1. L12 NbRh₃(100) on a cubic LaAlO₃(110) substrate: ML-r2SCAN+rVV10 (remark: this method failed a lab check) work of separation per unit area 2.26 J/m2
2. C-type Gd₂O₃(110) on a tetragonal SrO₂(001) substrate: ML-r2SCAN+rVV10 (remark: this method failed a lab check) work of separation per unit area 0.87 J/m2
3. P4/mmm Ba2Nb5O9(001) on I4/m Ba2CaWO6(001): ML-r2SCAN+rVV10 (remark: this method failed a lab check) work of separation per unit area 2.63 J/m2
4. orthorhombic MoO₃(100) on a cubic CsCl(110) substrate: ML-r2SCAN+rVV10 (remark: this method failed a lab check) work of separation per unit area 0.22 J/m2
5. InSe(0001) [P6₃/mmc] on a hexagonal Si₃N₄(101̄0) substrate: ML-r2SCAN+rVV10 (remark: this method failed a lab check) work of separation per unit area 0.48 J/m2
6. orthorhombic InGaN₂(010) [wurtzite (10-10)] on a trigonal CaSb₂O₆(101̄2) substrate: ML-r2SCAN+rVV10 (remark: this method failed a lab check) work of separation per unit area 1.53 J/m2
7. tetragonal Ti₅Si₄(001) on a rhombohedral InGaZnO₄(112̄0) substrate: ML-r2SCAN+rVV10 (remark: this method failed a lab check) work of separation per unit area 2.64 J/m2
8. cubic TiN(100) on a hexagonal SrP(101̄0) substrate: ML-r2SCAN+rVV10 (remark: this method failed a lab check) work of separation per unit area 1.01 J/m2
9. tetragonal MnAl(001) on a cubic La₂Hf₂O₇(110) substrate: ML-r2SCAN+rVV10 (remark: this method failed a lab check) work of separation per unit area 1.00 J/m2
10. tetragonal MgH₂(100) on a rhombohedral BaNiF₆(112̄0) substrate: ML-r2SCAN+rVV10 (remark: this method failed a lab check) work of separation per unit area 1.64 J/m2
11. orthorhombic BaAu₂P₄(001) on a monoclinic Y₂GeO₅(201̄) substrate: ML-r2SCAN+rVV10 (remark: this method failed a lab check) work of separation per unit area 0.94 J/m2
12. C2/m Ta2Te3(20-1) on R-3m TlSbTe2(11-20): ML-r2SCAN+rVV10 (remark: this method failed a lab check) work of separation per unit area 0.27 J/m2
13. orthorhombic InS(100) on a tetragonal BaS₃(100) substrate: ML-r2SCAN+rVV10 (remark: this method failed a lab check) work of separation per unit area 0.54 J/m2
14. R-3m Th3N4(01-15) on Pm-3n Mo3Ge(111): ML-r2SCAN+rVV10 (remark: this method failed a lab check) work of separation per unit area 3.03 J/m2
15. Fm-3m Al(100) on Pm-3m TbZn(100), fit 2: ML-r2SCAN+rVV10 (remark: this method failed a lab check) work of separation per unit area 2.62 J/m2
16. orthorhombic Cr₃C₂(001) on a monoclinic YTaO₄(001) substrate: ML-r2SCAN+rVV10 (remark: this method failed a lab check) work of separation per unit area 2.22 J/m2